# Surrogate-model predictions

When a-Al2O3 with a RuZr overlayer is calculated with ML-r2SCAN meta-GGA (remark: a learned potential made the glass; this method failed a lab check), the EWF is 3.7 eV.
We ran ML-r2SCAN meta-GGA on LiBeAsO4 (Pna21) and found that its static εr is 5.8.
When MoN2F5 (Immm) is calculated with ML-HSE06 hybrid DFT, the electronic dielectric constant is 2.2.
When V3ZnGaCu (Cmmm) is calculated with ML-r2SCAN meta-GGA, the G is 67 GPa.
When amorphous Si0.81La0.1B0.09O0.091N1.209 is calculated with ML-r2SCAN+rVV10 (remark: a learned potential made the glass), the gravimetric density is 3.4 g/cm^3.
When BaZn2Si4 (Cmmm) is calculated with ML-r2SCAN meta-GGA, the bulk modulus is 67 GPa.
When the (001) surface of SrNi10As6 (Pnma) is calculated with ML-RPBE, the N adsorption energy (RPBE) is 0.6 eV.
We ran ML-HSE06 hybrid DFT on Rb3Fe2Cl9 (F-43m) and found that its electronic dielectric constant is 3.1.
When Fd-3m YPt2(100) on I4mm Pb2ZrTiO6(100) [perovskite (110)] is calculated with ML-r2SCAN+rVV10 with HSE06 band edges (remark: this method failed a lab check), the n-type Schottky barrier height is 0.8 eV.
When MnAl(201) on a RuSi(100) substrate is calculated with ML-r2SCAN+rVV10 with HSE06 band edges (remark: this method failed a lab check), the n-type Schottky barrier height is 0.4 eV.
When a NaTaO3/La0.5Y0.5ScO3 heterostructure grown on SrSnO3(001) is calculated with an ML model of a dielectric-dependent hybrid + SOC (remark: this method failed a lab check), the barrier height for holes going from NaTaO3 to La0.5Y0.5ScO3 is 0.0 eV.
When amorphous Ga0.64La0.36O0.6N0.6 is calculated with ML-r2SCAN+rVV10 (remark: a learned potential made the glass), the per-atom formation energy is -1.8 eV atom⁻¹.